Machine-learning estimates, not calculations

compound, symmetry, case, functional, result
InGaZnO4, "P2/m, No. 10", "pair made of H in an interstitial position and Sr on the Ga site (H_i–Sr_Ga), atomically ordered alloy", ML-DFT-HSE06, Eb (energy cost of separating the pair) for Sr_Ga[1-] + H_i[1+] ⇌ (Sr_Ga-H_i)[0] 0.72 eV
zinc-blende GaSb, "F-43m, No. 216", pair made of vanadium in an interstitial position and P on the Ga site, ML-estimated DFT-HSE06, Eb (energy cost of separating the pair) for neutral defects 0.83 eV
sapphire (Al2O3), -, pair made of Ta on the Al site and C on the O site (TaAl–CO), ML-estimated DFT-HSE06, Eb (energy cost of separating the pair) for C_O[2-] + Ta_Al[0] ⇌ (C_O-Ta_Al)[2-] 1.17 eV
cubic GaAs, -, pair made of Cl in an interstitial position and C on the As site (Cl_i–C_As), ML-DFT-HSE06, Eb (energy cost of separating the pair) for Fermi energy at the valence band edge 0.9 eV
monoclinic ZrO2, -, pair made of Ta on the Zr site and Ni on the Zr site (TaZr–NiZr), ML-DFT-HSE06, Eb (energy cost of separating the pair) for Ni_Zr[1+] + Ta_Zr[1+] ⇌ (Ni_Zr-Ta_Zr)[2+] -0.08 eV
4H-SiC, -, pair made of Cr in an interstitial position and interstitial C (Cr_i–C_i), ML-estimated DFT-HSE06, Eb (energy cost of separating the pair) for C_i[0] + Cr_i[0] ⇌ (C_i-Cr_i)[0] 3.14 eV
diamond-cubic Ge, -, pair made of Lu on a lattice site and Ga on a lattice site (LuGe–GaGe), ML-predicted DFT-HSE06, Eb (energy cost of separating the pair) for Ga_Ge[1-] + Lu_Ge[1+] ⇌ (Ga_Ge-Lu_Ge)[0] 0.73 eV
ferroelectric orthorhombic HfO2, -, pair made of Li in an interstitial position and Lu on the Hf site (Li_i–Lu_Hf), ML-estimated DFT-HSE06, Eb (energy cost of separating the pair) for Lu_Hf[1-] + Li_i[1-] ⇌ (Lu_Hf-Li_i)[2-] 0.11 eV
cubic Y2O3, -, pair made of F on the O site and C on the O site (FO–CO), estimated DFT-HSE06, Eb (energy cost of separating the pair) for C_O[2+] + F_O[1+] ⇌ (C_O-F_O)[3+] -0.3 eV
HfZrO4, Pc, "Na on Hf's site next to Na on Hf's site, an ordered alloy", ML-DFT-HSE06, Eb (energy cost of separating the pair) for Na_Hf[0] + Na_Hf[0] ⇌ (Na_Hf-Na_Hf)[0] 1.23 eV
wurtzite ZnO, "P6_3mc, No. 186", pair made of interstitial Zn and P on the Zn site (Zn_i–P_Zn), ML-predicted DFT-HSE06, Eb (energy cost of separating the pair) for P_Zn[3+] + Zn_i[2+] ⇌ (P_Zn-Zn_i)[5+] -2.3 eV
bixbyite In2O3, Ia-3, Be on In's site next to Hf on In's site, estimated DFT-HSE06, Eb (energy cost of separating the pair) for Be_In[1-] + Hf_In[1+] ⇌ (Be_In-Hf_In)[0] 0.52 eV
2H-WSe2, P63/mmc, Mg on W's site next to Nb on W's site, surrogate DFT-HSE06, Eb (energy cost of separating the pair) for neutral defects 0.48 eV
A-La2O3, -, pair made of Sn on the La site and Re on the La site (SnLa–ReLa), surrogate DFT-HSE06, Eb (energy cost of separating the pair) for Fermi energy at mid-gap 0.29 eV
monoclinic Ga2O3, -, pair made of N in an interstitial position and interstitial Ga (N_i–Ga_i), estimated DFT-HSE06, Eb (energy cost of separating the pair) for Ga_i[1+] + N_i[1-] ⇌ (Ga_i-N_i)[0] 1.45 eV
cubic BAs, -, pair made of Si on the B site and Ba on the B site (SiB–BaB), surrogate DFT-HSE06, Eb (energy cost of separating the pair) for Ba_B[0] + Si_B[1+] ⇌ (Ba_B-Si_B)[1+] 0.18 eV
zinc-blende ZnSe, -, pair made of Si on the Se site and Be on the Zn site (SiSe–BeZn), ML-estimated DFT-HSE06, Eb (energy cost of separating the pair) for neutral defects 0.26 eV
wurtzite GaN, P63mc, "Sc on Ga's site next to interstitial vanadium (V, which isn't a vacancy)", ML-estimated DFT-HSE06, Eb (energy cost of separating the pair) for Sc_Ga[0] + vanadium_i[0] ⇌ (Sc_Ga-vanadium_i)[0] 0.49 eV
Si2N2O, "Cmc2_1, No. 36", pair made of Se on the O site and Hf on the Si site (SeO–HfSi), ML-DFT-HSE06, Eb (energy cost of separating the pair) for Hf_Si[0] + Se_O[2+] ⇌ (Hf_Si-Se_O)[2+] 1.2 eV
HfSiO4, "I4_1/amd, No. 141", pair made of Sr on the Si site and La on the Hf site (SrSi–LaHf), surrogate DFT-HSE06, Eb (energy cost of separating the pair) for Fermi energy at the conduction band edge -0.48 eV
wurtzite AlN, -, pair made of Li in an interstitial position and Mg on the Al site (Li_i–Mg_Al), ML-predicted DFT-HSE06, Eb (energy cost of separating the pair) for Fermi energy at mid-gap 0.81 eV
rutile SnO2, -, pair made of Co in an interstitial position and P on the O site (Co_i–P_O), estimated DFT-HSE06, Eb (energy cost of separating the pair) for Fermi energy at the conduction band edge 0.9 eV
alpha-quartz SiO2, "P3_221, No. 154", pair made of F in an interstitial position and Sc on the Si site (F_i–Sc_Si), ML-DFT-HSE06, Eb (energy cost of separating the pair) for neutral defects 1.67 eV
ceria (CeO2), "Fm-3m, No. 225", pair made of Mn in an interstitial position and Cl in an interstitial position (Mn_i–Cl_i), surrogate DFT-HSE06, Eb (energy cost of separating the pair) for Cl_i[0] + Mn_i[1+] ⇌ (Cl_i-Mn_i)[1+] 0.75 eV
zinc-blende InP, -, pair made of F in an interstitial position and W on the In site (F_i–W_In), ML-estimated DFT-HSE06, Eb (energy cost of separating the pair) for W_In[3+] + F_i[1-] ⇌ (W_In-F_i)[2+] 1.1 eV
α-quartz GeO2, -, pair made of C in an interstitial position and Y on the Ge site (C_i–Y_Ge), ML-predicted DFT-HSE06, Eb (energy cost of separating the pair) for Y_Ge[1-] + C_i[2+] ⇌ (Y_Ge-C_i)[1+] 2.44 eV
CuAu-type InGaAs2, -, "pair made of Ta on the In site and Si on the Ga site (TaIn–SiGa), atomically ordered alloy", ML-predicted DFT-HSE06, Eb (energy cost of separating the pair) for Fermi energy at mid-gap -0.33 eV
diamond cubic Si, Fd-3m, Ag on Si's site next to Be on Si's site, surrogate DFT-HSE06, Eb (energy cost of separating the pair) for Ag_Si[1+] + Be_Si[2-] ⇌ (Ag_Si-Be_Si)[1-] 1.53 eV
zinc-blende CdTe, -, pair made of O in an interstitial position and Sn on the Cd site (O_i–Sn_Cd), ML-predicted DFT-HSE06, Eb (energy cost of separating the pair) for Sn_Cd[2+] + O_i[0] ⇌ (Sn_Cd-O_i)[2+] 0.17 eV
zinc-blende AlAs, F-43m, P on As's site next to a vacancy of Al, ML-DFT-HSE06, Eb (energy cost of separating the pair) for Fermi energy at the valence band edge 0.18 eV
β-Si3N4, "P6_3/m, No. 176", pair made of Li in an interstitial position and Li on the Si site (Li_i–Li_Si), estimated DFT-HSE06, Eb (energy cost of separating the pair) for Fermi energy at the valence band edge 0.74 eV
2H-MoS2, "P6_3/mmc, No. 194", pair made of Ta on the Mo site and Sn on the Mo site (TaMo–SnMo), ML-DFT-HSE06, Eb (energy cost of separating the pair) for Fermi energy at the valence band edge -0.07 eV